Estimated by a model fitted to DFT

{"compound": "Al (111) [Fm-3m] on top of ErAuSn (110) [F-43m]", "method": "surrogate r²SCAN+rVV10", "remark": "this method failed a lab check: work of separation", "work of separation [J/m²]": 1.97}